formula & method & remark & mass density [g cm⁻³] \\
\hline
a-Si$_{31}$Zr$_{2.3}$O$_{66.7}$ & ML-r2SCAN+rVV10 & a learned potential made the glass & 2.38 \\
a-Al$_{19.4}$Ge$_{13.5}$Zr$_{3.7}$O$_{63.4}$ & ML-r2SCAN+rVV10 & a learned potential made the glass & 3.98 \\